{"formula": "amorphous Sn71Co26Ta3 oxide", "xc": "ML-DFT (r2SCAN)", "remark": "a learned potential made the glass", "dielectric constant κ (static)": 14.7}
{"formula": "glassy H0.5Si0.32N0.12B0.06 (mass density 2.081 g cm⁻³)", "xc": "ML-DFT (r2SCAN)", "remark": "a learned potential made the glass", "dielectric constant κ (static)": 8.2}
{"formula": "glassy Al0.47Ta0.23Zr0.21Ti0.09O1.88", "xc": "ML-DFT (r2SCAN)", "remark": "a learned potential made the glass", "dielectric constant κ (static)": 15.3}
{"formula": "glassy Hf0.42La0.28Al0.18Ba0.12O1.65", "xc": "ML-DFT (r2SCAN)", "remark": "a learned potential made the glass", "dielectric constant κ (static)": 17.8}
{"formula": "glassy Si0.74Zr0.16Ca0.1OxNy (N/(N+O) = 0.67)", "xc": "ML-DFT (r2SCAN)", "remark": "a learned potential made the glass", "dielectric constant κ (static)": 11.0}
{"formula": "glassy Ti0.48Ge0.36Hf0.16O2", "xc": "ML-DFT (r2SCAN)", "remark": "a learned potential made the glass", "dielectric constant κ (static)": 15.8}
{"formula": "glassy B0.51Ta0.39La0.1O1.89", "xc": "ML-DFT (r2SCAN)", "remark": "a learned potential made the glass", "dielectric constant κ (static)": 11.3}
{"formula": "glassy Te0.7Hf0.3OxNy (N/(N+O) = 0.67)", "xc": "ML-DFT (r2SCAN)", "remark": "a learned potential made the glass", "dielectric constant κ (static)": 22.0}
{"formula": "glassy Ga0.48Zn0.29In0.23O1.355", "xc": "ML-DFT (r2SCAN)", "remark": "a learned potential made the glass", "dielectric constant κ (static)": 13.0}
{"formula": "glassy Ga18In19Te63", "xc": "ML-DFT (r2SCAN)", "remark": "a learned potential made the glass", "dielectric constant κ (static)": 19.7}
{"formula": "glassy S59Si41", "xc": "ML-DFT (r2SCAN)", "remark": "a learned potential made the glass", "dielectric constant κ (static)": 5.44}
{"formula": "glassy Lu0.47Zr0.45Ti0.08O1.765", "xc": "ML-DFT (r2SCAN)", "remark": "a learned potential made the glass", "dielectric constant κ (static)": 19.6}